Values estimated by a neural network for materials that may not exist.

Calculations on hexagonal Sr(0001) on cubic Cu(100), coincidence cell 3 with ML-r2SCAN+rVV10 yield an interfacial contact potential of -1.84 eV.
With ML-r2SCAN+rVV10, we obtain for hexagonal CoSn(10-10) on hexagonal WC(10-11), coincidence cell 4 an interfacial contact potential of 0.10 eV.
With ML-r2SCAN+rVV10, we obtain for hexagonal NbGe2(10-10) on orthorhombic NiSi(011), coincidence cell 2 an interfacial contact potential of -0.87 eV.
Calculations on cubic TiC(100) on orthorhombic NiGe(001) with ML-r2SCAN+rVV10 yield an interfacial contact potential of 0.08 eV.
Calculations on hexagonal Ti(10-10) on hexagonal Sr(0001) with ML-r2SCAN+rVV10 yield an interfacial contact potential of 1.24 eV.
Calculations on cubic LuRh2(110) on W(110) [Im-3m], coincidence cell 3 with ML-r2SCAN+rVV10 yield an interfacial contact potential of -0.54 eV.
Calculations on cubic Au(100) on monoclinic NbSb2(20-1) with ML-r2SCAN+rVV10 yield an interfacial contact potential of 0.29 eV.
Calculations on Pnma NiGe(101) on P63/mmc Ti3Al(20-21) with ML-r2SCAN+rVV10 yield an interfacial contact potential of 0.79 eV.